Surrogate-model predictions

estimated r2SCAN+rVV10 run on arsenic (0001) (R-3m) grown on Zr3AlN (021) (Cmcm) finished: work of separation = 2 J/m²
estimated r2SCAN+rVV10 run on Ti3AlN (110) (Pm-3m) grown on dititanium nitride (110) (P42/mnm) finished: work of separation = 4.5 J/m²
estimated r2SCAN+rVV10 run on Fd-3m HfMo2(110) on P-31m Ta2N(10-10) finished: work of separation = 4.6 J/m²
estimated r2SCAN+rVV10 run on P-3m1 MgAl2C2(10-11) on P-3m1 BaMg2P2(10-11) finished: work of separation = 0.86 J/m²